Estimates, from a fitted model

Columns: ML-estimated band gap [eV]; ML-estimated linear thermal expansion coefficient [ppm/°C]; ML-estimated incompressibility [GPa]; ML-estimated room-temperature thermal conductivity [W/(cm K)]
Cs0.97Rb0.03Cl = 8.09 48.1 18 0.0079
Al$_2$ZnBi$_2$O$_7$ (aluminum zinc bismuth oxide) = 3.22 6.2 110 0.0188
KHgSbTe3 [P21/c] = 1.03 25.3 18 0.00427
TbAlCl$_6$ (terbium aluminum chloride) = 6.22 24.9 17 0.0107
ZrTl$_4$Se$_8$ (zirconium thallium selenide) = 1.03 17.9 28 0.00438
RbLa2NdGeS7 = 2.83 13.9 47 0.0080
Tl4NiI6 = 1.66 28.6 16 0.00350
La$_3$SCl$_3$O$_6$ = 5.93 16.6 79 0.0193
GeNb$_2$O$_6$ = 2.24 6.0 130 0.0262
Ga$_2$SbN$_3$ = 2.21 5.7 120 0.118
LiNb$_3$S$_{10}$Sr$_2$ = 1.47 15.9 50 0.0086
Li$_3$NaSn$_3$Se$_8$ (lithium sodium tin selenide) = 2.01 18.0 25 0.0101
YFe$_2$BiO$_6$ (yttrium iron bismuth oxide) = 1.82 9.4 150 0.0283
Rb$_2$FeSn$_{0.08}$Ge$_{2.92}$Se$_8$ = 1.78 17.1 21 0.0071
Li$_{2.98}$Ni$_{0.02}$N (lithium nickel nitride) = 2.10 21.7 48 0.065
CeInO$_3$ (cerium indium oxide) = 2.69 10.2 150 0.0410
Fe$_2$Se$_{0.3}$TeS$_{0.7}$ = 0.55 15.7 43 0.0225
Cs2KErBr6 = 5.45 34.7 15 0.0054
BaFe1.6Mg0.4S2.76Se0.2 = 0.47 13.9 53 0.0104
Na0.25Cs0.75K2Sb = 1.03 37.7 15 0.0051
LiYSiS$_4$ = 3.62 12.5 47 0.0170
Ca2MoO5 = 3.64 11.9 71 0.0294
TlB$_{0.95}$Al$_{0.05}$O$_3$ = 2.80 9.5 120 0.0431
CsPbI$_{1.14}$Br$_{1.86}$ = 2.22 31.3 14 0.00253